| Crystal | Theory | Remark | Electron barrier from Al0.125Ga0.875As0.1875Sb0.8125 into GaAs0.125Sb0.875 [eV] |
|---|---|---|---|
| Al0.125Ga0.875As0.1875Sb0.8125/GaAs0.125Sb0.875 on a (001) InAs0.1875P0.8125 substrate | ML-HSE06 + spin-orbit coupling | this method failed a lab check | -0.02 |